According to ML-r²SCAN+rVV10, a Pb(111)/TaN(10−11) (ε-TaN structure) stack (remark: this method failed a lab check) has a W_sep of 1.5 J/m2.
At the ML-r²SCAN+rVV10 level, an Al3Sc(111)/PdSi(111) (MnP structure) stack (remark: this method failed a lab check) shows a W_sep of 2.5 J/m2.
At the ML-r²SCAN+rVV10 level, a Tl(0001)/Sc2Si2O7(111) (thortveitite structure) stack (remark: this method failed a lab check) shows a W_sep of 0.4 J/m2.
At the ML-r²SCAN+rVV10 level, Mo(110) on PdCoO2(01−12) (delafossite structure) (remark: this method failed a lab check) shows a W_sep of 3.5 J/m2.
At the ML-r²SCAN+rVV10 level, a Rh(001)/LiYF4(112) (scheelite structure) stack (remark: this method failed a lab check) shows a W_sep of 0.6 J/m2.
At the ML-r²SCAN+rVV10 level, a Ru(0001)/ZnAl2O4(001) (spinel structure) stack (remark: this method failed a lab check) shows a W_sep of 1.2 J/m2.
At the ML-r²SCAN+rVV10 level, a Ta(110)/SnO2-terminated BaSnO3(001) (cubic perovskite structure) stack (remark: this method failed a lab check) shows a W_sep of 3.4 J/m2.
At the ML-r²SCAN+rVV10 level, a Pb(111)/InTaO4(010) (wolframite structure) stack (remark: this method failed a lab check) shows a W_sep of 0.7 J/m2.
According to ML-r²SCAN+rVV10, a RuAl(110)/MoN(10−10) (δ-MoN structure) stack (remark: this method failed a lab check) has a W_sep of 3.2 J/m2.
At the ML-r²SCAN+rVV10 level, Pd(111) on Mo2N(100) (anti-anatase structure) (remark: this method failed a lab check) shows a W_sep of 3.8 J/m2.
At the ML-r²SCAN+rVV10 level, a Sb(0001)/MgGa2O4(001) (spinel structure) stack (remark: this method failed a lab check) shows a W_sep of 0.4 J/m2.
According to ML-r²SCAN+rVV10, a Hf(0001)/Ni2B(101) (CuAl2 structure) stack (remark: this method failed a lab check) has a W_sep of 5.0 J/m2.
At the ML-r²SCAN+rVV10 level, a Ca(111)/WO2(111) (tugarinovite structure) stack (remark: this method failed a lab check) shows a W_sep of 2.4 J/m2.
At the ML-r²SCAN+rVV10 level, a Ca(001)/Pd2Si(11−21) (Fe2P structure) stack (remark: this method failed a lab check) shows a W_sep of 2.3 J/m2.
According to ML-r²SCAN+rVV10, a Nb(110)/Ca-terminated CaSnO3(010) (orthorhombic perovskite structure) stack (remark: this method failed a lab check) has a W_sep of 1.5 J/m2.
At the ML-r²SCAN+rVV10 level, Ag(111) on InTaO4(010) (wolframite structure) (remark: this method failed a lab check) shows a W_sep of 1.0 J/m2.